Machine-learning estimates, not calculations

ML-r2SCAN+rVV10 gives a film of Pnma Ni$_{2}$Si (101) on Fm$\bar{3}$m BaF$_{2}$ (111) (remark: this method failed a lab check: work of separation) an ideal work of separation of 0.68 J m-2.
ML-r2SCAN+rVV10 predicts that Au(001) on Si3N4(0001) (α-silicon nitride structure) (remark: this method failed its lab check) has an ideal work of separation of 1.03 J m-2.
ML-r2SCAN+rVV10 gives P-4m2 AlGaAs2(100) [zincblende (110)] on Cmc21 Ag2GeS3(100) an ideal work of separation of 0.5 J m-2.
ML-r2SCAN+rVV10 gives Fm-3m HgPo(100) on P4/nmm BiOI(001) (remark: this method failed a lab check: work of separation) an ideal work of separation of 0.22 J m-2.
ML-r2SCAN+rVV10 gives Imm2 Cu2GeTe3(010) on P42/mnm CoGa3(100) an ideal work of separation of 1.27 J m-2.
ML-r2SCAN+rVV10 predicts that Amm2 BaTiO3(010) on Pbam Bi2Al4O9(010) has an ideal work of separation of 0.66 J m-2.
ML-r2SCAN+rVV10 predicts that a film of R$\bar{3}$m Sb (0001) on Cmcm ScSi (001) has an ideal work of separation of 0.93 J m-2.
ML-r2SCAN+rVV10 predicts that Mo3Te4(10-11) (R-3) on a K2PtCl4(201) (P4/mmm) substrate (remark: this method failed a lab check: work of separation) has an ideal work of separation of 0.29 J m-2.
ML-r2SCAN+rVV10 predicts that Li(110) on Si-ended Ti3SiC2(0001) (312 MAX structure) (remark: this method has passed no lab check, and failed one on pairs that react) has an ideal work of separation of 2.39 J m-2.
ML-r2SCAN+rVV10 predicts that P21/m MoTe2(001) on F-43m InSb(110) (remark: this method failed a lab check: work of separation) has an ideal work of separation of 0.3 J m-2.
ML-r2SCAN+rVV10 predicts that Y(0001) on LiYF4(112) (scheelite structure) (remark: this method failed a lab check: a work of adhesion's change between two substrates) has an ideal work of separation of 0.88 J m-2.
ML-r2SCAN+rVV10 predicts that P63/mcm Y5Si3(0001) on R-3m RbPrSe2(0001) (remark: this method failed a lab check: work of separation) has an ideal work of separation of 0.76 J m-2.
ML-r2SCAN+rVV10 gives a film of I4/m Ba$_{2}$CaWO$_{6}$ (112) on Fd$\bar{3}$m Co$_{3}$O$_{4}$ (110) an ideal work of separation of 2.1 J m-2.
ML-r2SCAN+rVV10 predicts that a film of P4/mmm MnPt (101) on I4$_{1}$/amd Sn (101) has an ideal work of separation of 2.1 J m-2.
ML-r2SCAN+rVV10 predicts that Fd-3m LuIr2(111) on Fd-3m LaPt2(111) has an ideal work of separation of 4.65 J m-2.
ML-r2SCAN+rVV10 gives a film of Fm$\bar{3}$m Ag (111) on I4/mmm Gd$_{2}$BiO$_{2}$ (103) an ideal work of separation of 1.14 J m-2.
ML-r2SCAN+rVV10 predicts that I-42m NiSi3P4(102) on Pca21 HfO2(100) has an ideal work of separation of 0.7 J m-2.
ML-r2SCAN+rVV10 predicts that a film of Fm$\bar{3}$m YH$_{2}$ (111) on Ibam Ti$_{6}$Ge$_{5}$ (011) has an ideal work of separation of 1.87 J m-2.
ML-r2SCAN+rVV10 gives a film of Fm$\bar{3}$m Co$_{2}$FeAl (110) on P$\bar{6}$m2 TaN (10$\bar{1}$0) an ideal work of separation of 2.61 J m-2.
ML-r2SCAN+rVV10 predicts that a film of Fm$\bar{3}$m ZrO$_{2}$ (110) on C2/c YNbO$_{4}$ (010) has an ideal work of separation of 1.31 J m-2.
ML-r2SCAN+rVV10 predicts that a film of Pm$\bar{3}$m PrHg (110) on Pm$\bar{3}$m MgAu (110) has an ideal work of separation of 1.73 J m-2.
ML-r2SCAN+rVV10 predicts that a film of Pm$\bar{3}$m CuAu$_{3}$ (100) on I$\bar{4}$m2 KGa$_{3}$ (112) (remark: this method failed a lab check: work of separation) has an ideal work of separation of 2.09 J m-2.
ML-r2SCAN+rVV10 gives a film of P$\bar{4}$m2 AlInP$_{2}$ (001) [zincblende (100)] on Pnma SrHfO$_{3}$ (001) an ideal work of separation of 0.97 J m-2.
ML-r2SCAN+rVV10 gives a film of R$\bar{3}$c Al$_{2}$O$_{3}$ (0001) on P$\bar{3}$m1 Pr$_{2}$O$_{2}$S (0001) an ideal work of separation of 1.81 J m-2.